Estimates for ideal, clean interfaces

## Be(0001) deposited on Nb2B3(111)
ML-predicted r2SCAN+rVV10 results
work of separation: 3.27 J/m^2

## AlNbO4(20-1) deposited on cubic ZnS(110)
ML-predicted r2SCAN+rVV10 results
work of separation: 0.34 J/m^2

## Hf5Si3(10-10) deposited on CeO2(110)
ML-predicted r2SCAN+rVV10 results
remark: this method failed a lab check: work of separation
work of separation: 3.54 J/m^2

## BaPd(010) deposited on SiO2(001) (P41212)
ML-predicted r2SCAN+rVV10 results
remark: this method failed a lab check: work of separation
work of separation: 2.08 J/m^2

## Cs(110) deposited on Sr(10-11)
ML-predicted r2SCAN+rVV10 results
work of separation: 0.33 J/m^2

## Pnma Ni2Si(001) on Pm-3n Mo3Ge(100)
ML-predicted r2SCAN+rVV10 results
work of separation: 4.58 J/m^2

## ScPt3(100) deposited on KDyS2(10-14)
ML-predicted r2SCAN+rVV10 results
remark: this method failed a lab check: work of separation
work of separation: 1.54 J/m^2

## MgI2(0001) deposited on KF(100)
ML-predicted r2SCAN+rVV10 results
work of separation: 0.16 J/m^2

## I-43d Y2C3(110) on Pm-3m Ni3Ge(110)
ML-predicted r2SCAN+rVV10 results
work of separation: 3.55 J/m^2

## V(110) deposited on TaSi2(10-11)
ML-predicted r2SCAN+rVV10 results
work of separation: 4.44 J/m^2

## Mo3Al2C(100) deposited on SrMg(100)
ML-predicted r2SCAN+rVV10 results
work of separation: 2.71 J/m^2

## YH2(110) deposited on ZnGeN2(010)
ML-predicted r2SCAN+rVV10 results
remark: this method failed a lab check: work of separation
work of separation: 2.09 J/m^2

## 4H SiC(0001)B deposited on cubic HfO2(111)
ML-predicted r2SCAN+rVV10 results
work of separation: 2.13 J/m^2

## Nb6C5(110) deposited on LaPd3(110)
ML-predicted r2SCAN+rVV10 results
work of separation: 3.26 J/m^2

## LaRh2(111) deposited on Al(111)
ML-predicted r2SCAN+rVV10 results
work of separation: 3.71 J/m^2

## Fm-3m Pt(100) on I4/mcm BaTe2(112)
ML-predicted r2SCAN+rVV10 results
remark: this method failed a lab check: work of separation
work of separation: 2.2 J/m^2

## P21/m HfSe3(001) on Pm-3m SrTiO3(100)
ML-predicted r2SCAN+rVV10 results
work of separation: 0.43 J/m^2

## CoAl(110) deposited on BAs(110)
ML-predicted r2SCAN+rVV10 results
remark: this method failed a lab check: work of separation
work of separation: 2.46 J/m^2

## Ta3B2(100) deposited on Ti2GaC(10-10)
ML-predicted r2SCAN+rVV10 results
work of separation: 3.28 J/m^2

## Re(0001) in contact with Al2SiO5(001)
ML-predicted r2SCAN+rVV10 results
remark: this method failed a lab check: a work of adhesion's change between two substrates
work of separation: 1.28 J/m^2

## Ta4AlC3(0001) deposited on LaRh2(110)
ML-predicted r2SCAN+rVV10 results
work of separation: 4.38 J/m^2

## K2MgH4(001) deposited on BaSe(100)
ML-predicted r2SCAN+rVV10 results
work of separation: 0.28 J/m^2

## Mg3Sb2(0001) deposited on GaAs(110)
ML-predicted r2SCAN+rVV10 results
work of separation: 0.79 J/m^2

## Rb2HgO2(001) deposited on KCl(100)
ML-predicted r2SCAN+rVV10 results
work of separation: 0.16 J/m^2